Compound & Space group & Case & Functional & Remark & Result \\
\hline
Pd(110)/BaAl$_{2}$Te$_{4}$(100) interface, coincidence cell 2 & - & - & ML-r²SCAN+rVV10 with HSE06 band edges & this method failed a lab check & electron barrier 0.8 eV \\
tetragonal lanthanum aluminum rhodium phosphide La$_{2}$AlRh$_{3}$P$_{4}$ & P$\bar{4}$m2 & - & ML-r²SCAN & - & formation energy -1.2 eV/atom \\
(101) tetragonal radium lead oxide Ra$_{2}$PbO$_{4}$ surface & I4/mmm & - & ML-r²SCAN & - & surface energy 0.7 J/m2 \\
monoclinic rhodium tin sulfide RhSnS & P2$_{1}$/c & substitutional barium impurity at the sulfur site & ML-r²SCAN with HSE06 band edges & further charges may be stable & transition level above valence band (+1/0) 0.3 eV \\